These calculated values have been blurred a little, so none is exact

approximate HSE06 predicts that lanthanum on the zirconium site complexed with scandium on the zirconium site (La(Zr)–Sc(Zr)) in baddeleyite (zirconium oxide) (remark: the host may rearrange around La_Zr–Sc_Zr(+1); a lower state of La_Zr–Sc_Zr(+1) may be missing; the host may rearrange around La_Zr–Sc_Zr(0)) has a donor level (0/+) below Ec of 4.92 eV. approximate HSE06 predicts that interstitial silver (Ag(i)) diffusion in rutile germanium oxide (q=+1) has an Em along [0 0 1] of 0.09 eV. approximate HSE06 predicts that carbon on the sulfur site complexed with the tungsten vacancy (C(S)–V(W)) in 2H-tungsten disulphide has a binding energy Eb for Fermi level at the valence band maximum (energy cost of separating the pair) of 1.81 eV. approximate HSE06 predicts that tellurium on the antimony site complexed with the antimony vacancy (Te(Sb)–V(Sb)) in zinc-blende gallium antimonide (F-43m, cubic) (remark: the host may rearrange around Te_Sb–v_Sb(+2); Te_Sb–v_Sb can rearrange into a lower defect; v_Sb can rearrange into a lower defect) has a binding energy Eb for Te(Sb)• + V(Sb)• → (Te(Sb)-V(Sb))•• (energy cost of separating the pair) of 0.03 eV. approximate HSE06 gives zinc on the gallium site complexed with the gallium vacancy (Zn(Ga)–V(Ga)) in CuAu-I ordered InGaAs2 (chemically ordered alloy) (remark: Zn_Ga–v_Ga(-2) is lower with its parts further apart; the host may rearrange around Zn_Ga–v_Ga(-2); Zn_Ga–v_Ga can rearrange into a lower defect; at or just beyond a band edge in HSE06) a triple acceptor level (3-/2-) above Ev of 0.68 eV. approximate HSE06 gives carbon on the oxygen site complexed with lanthanum on the aluminum site (C(O)–La(Al)) in sapphire (aluminium oxide) an acceptor level (-/0) above Ev of 5.01 eV. approximate HSE06 predicts that nitrogen on the boron site complexed with hydrogen at an interstitial site (N(B)–H(i)) in h-boron nitride (P63/mmc, hexagonal) (remark: the host may rearrange around N_B–H_i(-1)) has a binding energy Eb for N(B)× + H(i)′ → (N(B)-H(i))′ (energy cost of separating the pair) of 1.11 eV. approximate HSE06 gives B on Si's site next to Mg on Si's site in alpha-quartz SiO2 (P3221) a binding energy Eb for B(Si)′ + Mg(Si)′ → (B(Si)-Mg(Si))′′ (energy cost of separating the pair) of -0.05 eV. approximate HSE06 predicts that nitrogen on the selenium site complexed with niobium on the tungsten site (N(Se)–Nb(W)) in 2H-tungsten diselenide has a binding energy Eb for neutral defects (energy cost of separating the pair) of 0.96 eV. approximate HSE06 predicts that carbon on the oxygen site complexed with the oxygen vacancy (C(O)–V(O)) in beta-gallia (remark: C_O–v_O(+6) may not be converged; the host may rearrange around C_O–v_O(+4); the host may rearrange around C_O–v_O(+6)) has a transition level (4+/6+) above Ev of 2.12 eV. approximate HSE06 predicts that lithium on the gallium site complexed with manganese on the gallium site (Li(Ga)–Mn(Ga)) in α-gallium(III) nitride has a donor level (0/+) above Ev of 0.44 eV. approximate HSE06 predicts that a substitutional sulfur dopant (S(C)) in carbon (Fd-3m, cubic) has a double donor level (+/2+) above Ev of 2.67 eV. approximate r²SCAN gives interstitial indium (In(i)) diffusion in fluorite-type calcium fluoride (q=+3) (remark: r2SCAN's barrier changed by -0.52 eV from the smaller supercell to the larger, so it may not be converged in the cell's size; In r2SCAN a form with the displaced host atom further from the guest, or the host further rearranged, lies up to 0.4 eV below the lowest compact form; The lowest form's or the saddle's largest moves, in the smaller cell and then in HSE06, add up to over 0.8 Å, so HSE06's value is less sure) a migration barrier in all three dimensions of 2.1 eV. approximate HSE06 gives silicon on the hafnium site complexed with a native oxygen interstitial (Si(Hf)–O(i)) in HZO (Pc, monoclinic) (chemically ordered alloy) a binding energy Eb for Si(Hf)× + O(i)× → (Si(Hf)-O(i))× (energy cost of separating the pair) of 1.36 eV. approximate HSE06 gives tungsten on the indium site complexed with zinc on the gallium site (W(In)–Zn(Ga)) in IGZO (P2/m, monoclinic) (chemically ordered alloy) a binding energy Eb for W(In)•• + Zn(Ga)′ → (W(In)-Zn(Ga))• (energy cost of separating the pair) of 0.38 eV. approximate r²SCAN predicts that interstitial zinc (Zn(i)) diffusion in orthorhombic yttrium trifluoride (q=0) has an Em along [0 1 0] of 0.64 eV. approximate HSE06 gives aluminum on the silicon site complexed with germanium on the silicon site (Al(Si)–Ge(Si)) in 4H-silicon carbide a binding energy Eb for neutral defects (energy cost of separating the pair) of -0.35 eV. approximate HSE06 gives interstitial copper (Cu(i)) diffusion in zinc-blende ZnS (q=+1) a migration barrier in all three dimensions of 0.68 eV. approximate HSE06 predicts that boron on the magnesium site complexed with hydrogen at an interstitial site (B(Mg)–H(i)) in magnesia (Fm-3m, cubic) has a binding energy Eb for neutral defects (energy cost of separating the pair) of 5.86 eV. approximate HSE06 gives aluminum on the yttrium site complexed with the oxygen vacancy (Al(Y)–V(O)) in cubic yttrium(III) oxide a binding energy Eb for Fermi level at the host's own trapped hole's level (energy cost of separating the pair) of -0.01 eV. approximate HSE06 predicts that a substitutional selenium dopant complexed with oxygen at an interstitial site (Se(Si)–O(i)) in c-silicon has a donor level (0/+) above Ev of 1.26 eV. approximate HSE06 gives titanium on the hafnium site complexed with zirconium on the hafnium site (Ti(Hf)–Zr(Hf)) in m-hafnium dioxide a binding energy Eb for neutral defects (energy cost of separating the pair) of 0.11 eV. approximate HSE06 gives F on O's site next to interstitial H in tetragonal SrTiO3 (I4/mcm) (remark: sensitive to the host's soft mode; the perfect host can distort, which the reference lacks) a binding energy Eb for Fermi level in the middle of the gap (energy cost of separating the pair) of -0.05 eV. approximate HSE06 predicts that the selenium vacancy complexed with hydrogen at an interstitial site (V(Se)–H(i)) in sphalerite zinc(II) selenide (remark: at or just beyond a band edge in HSE06) has a transition level (+/3+) above Ev of -0.3 eV.